Crystal; Symmetry; Method; Result
Sr3Ca2Te4Se; Immm; ML-r2SCAN+rVV10; Debye temperature 240 K
Sc5Zn3Si; P63/mcm; ML-r²SCAN; Poisson ratio 0.255
NaTlCeO3; P21/m; ML-r2SCAN+rVV10; hole density of states mass 4.3 m_e
YScN2; P4/mmm; ML-r²SCAN; elastic constant (C13) 83 GPa